{"formula": "Ce2ReO4Se", "sg": "Pbcm", "xc": "ML-r2SCAN+U", "shear modulus [GPa]": 57}
{"formula": "InZn₃La₂", "sg": "P-43m, No. 215", "xc": "ML-DFT-r2SCAN", "shear modulus [GPa]": 26.3}